Estimates for ideal, clean interfaces

P63/mmc Os(0001) on P63/mcm Y5Si3(0001)
functional: surrogate r²SCAN+rVV10
interfacial work of separation: 4.02 J m-2

Pnma Cr3C2(100) on Fm-3m Ca(110)
functional: surrogate r²SCAN+rVV10
interfacial work of separation: 2.18 J m-2

Cmcm Ta3N5(001) with an Immm Sr2PdO3(001) overlayer
functional: surrogate r²SCAN+rVV10
interfacial work of separation: 1.4 J m-2

Fm-3m KCl(110) on Fm-3m PbTe(110)
functional: surrogate r²SCAN+rVV10
interfacial work of separation: 0.53 J m-2

P6_3/mmc Ti2AlC(0001) with a Fm-3m ScSe(100) overlayer
functional: surrogate r²SCAN+rVV10
interfacial work of separation: 2.55 J m-2

F-43m BP(111)B with a P2_1/c Ag2SiS3(10-1) overlayer
functional: surrogate r²SCAN+rVV10
interfacial work of separation: 0.92 J m-2

Fm-3m SrF2(110) with a Pbcn W2C(101) overlayer
functional: surrogate r²SCAN+rVV10
remark: this method failed a lab check: work of separation
interfacial work of separation: 1.25 J m-2

P6_3mc GaN(0001)B with a P6_3/mmc WSe2(0001) overlayer
functional: surrogate r²SCAN+rVV10
interfacial work of separation: 0.51 J m-2

P2_13 CoSi(100) with a P4/nmm HfSiS(001) overlayer
functional: surrogate r²SCAN+rVV10
interfacial work of separation: 0.82 J m-2

P4_2/mnm MgF2(110) with a P6/mmm YGa2(0001) overlayer
functional: surrogate r²SCAN+rVV10
remark: this method failed a lab check: work of separation
interfacial work of separation: 0.86 J m-2

Pm-3m TiRu(111) with a P6_3/mmc NiSb(10-11) overlayer
functional: surrogate r²SCAN+rVV10
interfacial work of separation: 3.77 J m-2

Ibam V6Si5(110) on Fm-3m Rh(111)
functional: surrogate r²SCAN+rVV10
interfacial work of separation: 5.26 J m-2